glassy Al₂O₃-Ta₂O₅-HfO₂ (28.5 mol% Al₂O₃ and 25.4 mol% Ta₂O₅, balance HfO₂) by ML-r²SCAN (remark: a learned potential made the glass) => static dielectric constant 15
Al₀.₆₈₇₅Ga₀.₃₁₂₅Sb/In₀.₃₁₂₅Ga₀.₆₈₇₅As₀.₉₃₇₅P₀.₀₆₂₅, pseudomorphic on InP(001) by ML-HSE06 with spin–orbit coupling (remark: this method failed a lab check) => Ec(In₀.₃₁₂₅Ga₀.₆₈₇₅As₀.₉₃₇₅P₀.₀₆₂₅) - Ec(Al₀.₆₈₇₅Ga₀.₃₁₂₅Sb) -0.8 eV
In0.6875Ga0.3125As/Si0.5625Ge0.4375 on Ge(110) by ML-HSE06 with spin–orbit coupling (remark: this method failed a lab check) => Ev(In₀.₆₈₇₅Ga₀.₃₁₂₅As) - Ev(Si₀.₅₆₂₅Ge₀.₄₃₇₅) 0.1 eV
cubic MgCa₃O₄ in Pm3̄m, no. 221 by ML-r²SCAN, quasi-harmonic to first order => r²SCAN orientation-averaged coefficient of linear thermal expansion at room temperature 14 10⁻⁶/K
hexagonal CuBe₃AlO₅ in P6₃mc, no. 186 by ML-r²SCAN => electronic contribution to the dielectric constant 3.9
film of hexagonal NbSe₂(0001) on tetragonal CdZnTe₂(001) [zincblende (100)] by ML-r²SCAN+rVV10 (remark: this method failed a lab check) => work per unit area to separate the interface into two free surfaces 0.4 J/m2
glassy Al₀.₇₆Y₀.₁₆La₀.₀₈O₁.₅ by ML-r²SCAN with HSE06's shift (remark: a learned potential made the glass; this method failed a lab check) => estimated optical band gap Eg from the Tauc plot 6.1 eV
rhombohedral Li₆BaHf₂Ti₆O₂₀ in R3̄, no. 148, neutral O vacancy, O-rich by ML-r²SCAN+U => ΔEf 5.9 eV